Machine-learning estimates, not calculations

crystal; space group; case; functional; result
diamond cubic Si; Fd-3m; Te_Si substitution paired with a Cr interstitial; ML-HSE06; pair binding energy at total charge +2 0.17 eV
zinc-blende SiGe; F-43m; F_i-Li_i pair, an ordered alloy; ML-estimated HSE06; binding energy with pair and constituents neutral 1.69 eV
crystalline InGaZnO4, with Ga and Zn ordered in rows; -; Li at a Zn site paired with a Ta_In substitution; ML-estimated HSE06; association energy for Li_Zn(-1) + Ta_In(+2) → Li_Zn–Ta_In(+1) 0.74 eV
HfZrO4; Pc; In on Hf's site next to Li on Zr's site, an ordered alloy; ML-estimated HSE06; binding energy, neutral complex from neutral partners 1.03 eV
cubic BN; -; 1NN complex of a single Al atom replacing B with the Ti-on-B substitution; surrogate HSE06; binding energy with pair and constituents neutral 0.09 eV
wurtzite GaN; P63mc; interstitial Be next to a Co_i interstitial; surrogate HSE06; complex binding energy, Be_i(+2) + Co_i(+2) → Be_i–Co_i(+4) -1.44 eV
wurtzite ZnO; P63mc; nearest-neighbor pair of a vacancy on the Zn site and B substituting for Zn; ML-predicted HSE06; binding energy of the neutral pair 2.88 eV
tetragonal SrTiO3; I4/mcm; F on O's site next to interstitial Ni; surrogate HSE06; E_B (neutral) 0.01 eV
monoclinic ZrO2; -; nearest-neighbour pair of Hf at a site normally held by Zr and a single S atom replacing O; ML-HSE06; energy gain upon Hf_Zr(0) + S_O(0) → Hf_Zr–S_O(0) -0.03 eV
cubic ZnSe; -; Ag substituting for Zn paired with the F-on-Se substitution at nearest-neighbour distance; ML-estimated HSE06; neutral-state association energy 2.93 eV
4H-SiC; -; complex of Sn on the Si sublattice and one S atom in place of a host C atom at nearest-neighbour separation; ML-HSE06; binding energy (positive if they attract) (S_C(0) + Sn_Si(0) → S_C–Sn_Si(0)) 0.12 eV
β-Ga2O3; C2/m; interstitial Li atom paired with substitutional Zr on the Ga site at nearest-neighbour distance; surrogate HSE06; energy released by the reaction Zr_Ga(+1) + Li_i(+1) → Zr_Ga–Li_i(+2) -0.39 eV